Approximate values from a learned model for possibly hypothetical materials:

Calculations on a stack with a mixed oxide of terbium (75%) and tungsten (25%) between amorphous SiO2 and amorphous HfO2 with ML-r²SCAN (remark: a learned potential made the glass; this method failed a lab check; the HfO2 is largely crystalline) yield a threshold voltage shift of -0.29 V.

Calculations on a stack with a mixed oxide of actinium (75%) and europium (25%) between amorphous SiO2 and amorphous HfO2 with ML-r²SCAN (remark: a learned potential made the glass; this method failed a lab check; the HfO2 is largely crystalline) yield a threshold voltage shift of -0.59 V.

With ML-r²SCAN, we obtain for a-SiO2/YO_x/a-HfO2 (remark: a learned potential made the glass; this method failed a lab check; the HfO2 is largely crystalline) a threshold voltage shift of -0.39 V.

With ML-r²SCAN, we obtain for a stack with a mixed oxide of lutetium (75%) and tin (25%) between amorphous SiO2 and amorphous HfO2 (remark: a learned potential made the glass; this method failed a lab check; the HfO2 is largely crystalline) a threshold voltage shift of -0.20 V.

Calculations on a stack with a mixed oxide of europium (50%) and tellurium (50%) between amorphous SiO2 and amorphous HfO2 with ML-r²SCAN (remark: a learned potential made the glass; this method failed a lab check; the HfO2 is largely crystalline) yield a threshold voltage shift of -0.59 V.

Calculations on a stack with a mixed oxide of tin (75%) and titanium (25%) between amorphous SiO2 and amorphous HfO2 with ML-r²SCAN (remark: a learned potential made the glass; this method failed a lab check; the HfO2 is largely crystalline) yield a threshold voltage shift of -0.07 V.

Calculations on a stack with a mixed oxide of tantalum (75%) and polonium (25%) between amorphous SiO2 and amorphous HfO2 with ML-r²SCAN (remark: a learned potential made the glass; this method failed a lab check; the HfO2 is largely crystalline) yield a threshold voltage shift of -0.67 V.

Calculations on a stack with a mixed oxide of beryllium (75%) and titanium (25%) between amorphous SiO2 and amorphous HfO2 with ML-r²SCAN (remark: a learned potential made the glass; this method failed a lab check; the HfO2 is largely crystalline) yield a threshold voltage shift of 0.12 V.

Calculations on a stack with a mixed oxide of beryllium (75%) and vanadium (25%) between amorphous SiO2 and amorphous HfO2 with ML-r²SCAN (remark: a learned potential made the glass; this method failed a lab check; the HfO2 is largely crystalline) yield a threshold voltage shift of 0.09 V.

Calculations on amorphous SiO2/HfO2 with an oxide layer of 50% Ca and 50% Ga with ML-r²SCAN (remark: a learned potential made the glass; this method failed a lab check; the HfO2 is largely crystalline) yield a threshold voltage shift of -0.46 V.

Calculations on SiO2/HfO2 (amorphous, oxide dipole layer with In/Yb = 50/50, In + Yb dose: 3.6×10¹⁴ atoms/cm²) with ML-r²SCAN (remark: a learned potential made the glass; this method failed a lab check; the HfO2 is largely crystalline) yield a threshold voltage shift of -0.17 V.

With ML-r²SCAN, we obtain for a stack with a mixed oxide of vanadium (75%) and lanthanum (25%) between amorphous SiO2 and amorphous HfO2 (remark: a learned potential made the glass; this method failed a lab check; the HfO2 is largely crystalline) a threshold voltage shift of -0.32 V.

With ML-r²SCAN, we obtain for a stack with a mixed oxide of lutetium (75%) and uranium (25%) between amorphous SiO2 and amorphous HfO2 (remark: a learned potential made the glass; this method failed a lab check; the HfO2 is largely crystalline) a threshold voltage shift of -0.14 V.

With ML-r²SCAN, we obtain for a stack with a mixed oxide of silver (50%) and molybdenum (50%) between amorphous SiO2 and amorphous HfO2 (remark: a learned potential made the glass; this method failed a lab check; the HfO2 is largely crystalline) a threshold voltage shift of -0.68 V.

With ML-r²SCAN, we obtain for a stack with a mixed oxide of lutetium (75%) and boron (25%) between amorphous SiO2 and amorphous HfO2 (remark: a learned potential made the glass; this method failed a lab check; the HfO2 is largely crystalline) a threshold voltage shift of -0.20 V.

Calculations on SiO2/HfO2 (amorphous, oxide dipole layer with Ba/In = 50/50, Ba + In dose: 10.9×10¹⁴ atoms/cm²) with ML-r²SCAN (remark: a learned potential made the glass; this method failed a lab check; the HfO2 is largely crystalline) yield a threshold voltage shift of -0.91 V.

With ML-r²SCAN, we obtain for a stack with a mixed oxide of rubidium (50%) and thorium (50%) between amorphous SiO2 and amorphous HfO2 (remark: a learned potential made the glass; this method failed a lab check; the HfO2 is largely crystalline) a threshold voltage shift of -1.20 V.

Calculations on amorphous SiO2/HfO2 with an oxide layer of 50% Mo and 50% Y with ML-r²SCAN (remark: a learned potential made the glass; this method failed a lab check; the HfO2 is largely crystalline) yield a threshold voltage shift of -0.26 V.

Calculations on an amorphous SiO2/HfO2 gate stack with 10.9×10¹⁴ cations/cm² in its AgO_x dipole layer with ML-r²SCAN (remark: a learned potential made the glass; this method failed a lab check; the HfO2 is largely crystalline) yield a threshold voltage shift of -0.95 V.

With ML-r²SCAN, we obtain for amorphous SiO2/HfO2 with an oxide layer of 50% In and 50% Th (remark: a learned potential made the glass; this method failed a lab check; the HfO2 is largely crystalline) a threshold voltage shift of -0.21 V.

Calculations on a stack with a mixed oxide of barium (50%) and tin (50%) between amorphous SiO2 and amorphous HfO2 with ML-r²SCAN (remark: a learned potential made the glass; this method failed a lab check; the HfO2 is largely crystalline) yield a threshold voltage shift of -0.80 V.

With ML-r²SCAN, we obtain for a stack with a mixed oxide of scandium (50%) and ytterbium (50%) between amorphous SiO2 and amorphous HfO2 (remark: a learned potential made the glass; this method failed a lab check; the HfO2 is largely crystalline) a threshold voltage shift of -0.18 V.

With ML-r²SCAN, we obtain for a-SiO2/NbO_x/a-HfO2 (remark: a learned potential made the glass; this method failed a lab check; the HfO2 is largely crystalline) a threshold voltage shift of -0.24 V.

With ML-r²SCAN, we obtain for a stack with a mixed oxide of lanthanum (50%) and thulium (50%) between amorphous SiO2 and amorphous HfO2 (remark: a learned potential made the glass; this method failed a lab check; the HfO2 is largely crystalline) a threshold voltage shift of -0.46 V.

With ML-r²SCAN, we obtain for amorphous SiO2/HfO2 with an oxide layer of 75% Eu and 25% Ge (remark: a learned potential made the glass; this method failed a lab check; the HfO2 is largely crystalline) a threshold voltage shift of -0.36 V.

Calculations on an amorphous SiO2/HfO2 gate stack with 3.6×10¹⁴ cations/cm² in its PdO_x dipole layer with ML-r²SCAN (remark: a learned potential made the glass; this method failed a lab check; the HfO2 is largely crystalline) yield a threshold voltage shift of -0.40 V.

Calculations on a stack with a mixed oxide of lithium (50%) and boron (50%) between amorphous SiO2 and amorphous HfO2 with ML-r²SCAN (remark: a learned potential made the glass; this method failed a lab check; the HfO2 is largely crystalline) yield a threshold voltage shift of -0.70 V.

With ML-r²SCAN, we obtain for amorphous SiO2/HfO2 with an oxide layer of 75% V and 25% Pm (remark: a learned potential made the glass; this method failed a lab check; the HfO2 is largely crystalline) a threshold voltage shift of -0.28 V.

With ML-r²SCAN, we obtain for a stack with a mixed oxide of dysprosium (50%) and bismuth (50%) between amorphous SiO2 and amorphous HfO2 (remark: a learned potential made the glass; this method failed a lab check; the HfO2 is largely crystalline) a threshold voltage shift of -0.57 V.

With ML-r²SCAN, we obtain for amorphous SiO2/HfO2 with an oxide layer of 75% Lu and 25% La (remark: a learned potential made the glass; this method failed a lab check; the HfO2 is largely crystalline) a threshold voltage shift of -0.35 V.

With ML-r²SCAN, we obtain for amorphous SiO2/HfO2 with an oxide layer of 75% Nb and 25% Hg (remark: a learned potential made the glass; this method failed a lab check; the HfO2 is largely crystalline) a threshold voltage shift of -0.48 V.

With ML-r²SCAN, we obtain for a stack with a mixed oxide of titanium (75%) and calcium (25%) between amorphous SiO2 and amorphous HfO2 (remark: a learned potential made the glass; this method failed a lab check; the HfO2 is largely crystalline) a threshold voltage shift of -0.27 V.